Compound; Symmetry; System; Functional; Remark; Result
ZrBi deposited on Cd2SeTe(001); -; -; ML-r²SCAN with HSE06 band edges; this method failed a lab check; electron injection barrier -0.2 eV
Y4Ge3Zn; Pmm2, no. 25; -; ML-HSE06; -; estimated bandgap 0.0 eV
Mg2ZnS3; Cc; N on S's site; an ML model of the study of a defect (r²SCAN, against HSE06's band edges); further charges may be stable; defect formation energy E_f (E_F at midgap, most favorable chemical potentials) 1.8 eV
monolayer MoTe2 on Pd(100); -; -; ML-r²SCAN+rVV10 with HSE06 band edges; this method failed a lab check; electron injection barrier 0.9 eV